Estimates for ideal, clean interfaces

formula  functional  remark  work of separation [J/m²]
Pm-3m Ti3AlC(111) on P-3m1 Ag2BaS2(0001)  ML-estimated r²SCAN+rVV10  this method failed a lab check: work of separation  2
R-3c Fe2O3(10-11) on Pnma Ca2Sn(100)  ML-estimated r²SCAN+rVV10  -  2.6
Pt(110) [Fm-3m] covered by YIr₂(100) [Fd-3m]  ML-estimated r²SCAN+rVV10  -  4.9
P42/mnm MgH2(100) on Fm-3m SnTe(111)  ML-estimated r²SCAN+rVV10  -  0.3
Pd₃S(001) [Cmcm] covered by TaB₂(0001) [P6/mmm]  ML-estimated r²SCAN+rVV10  -  4.2
V(100) [Im-3m] covered by NbP(001) [I4₁md]  ML-estimated r²SCAN+rVV10  -  4.6
ZnTe(110) [F-43m] covered by PaAs₂(001) [P4/nmm]  ML-estimated r²SCAN+rVV10  this method failed a lab check: work of separation  0.4
BN(110) [F-43m] covered by RbLaO₂(0001) [R-3m]  ML-estimated r²SCAN+rVV10  -  0.5
Sn(100) in contact with TaSi₂(0001)  ML-estimated r²SCAN+rVV10  this method has passed no lab check, and failed one on pairs that react  1.8
Bi₂OS₂(001) [P4/nmm] covered by YPt₃(110) [Pm-3m]  ML-estimated r²SCAN+rVV10  this method failed a lab check: work of separation  1.8
Ag₂F(10-10) [P-3m1] covered by Ti₃AlN(111) [Pm-3m]  ML-estimated r²SCAN+rVV10  -  3.5
Ru(0001) in contact with Al-terminated Ti₃AlC₂(0001)  ML-estimated r²SCAN+rVV10  this method has passed no lab check, and failed one on pairs that react  4.5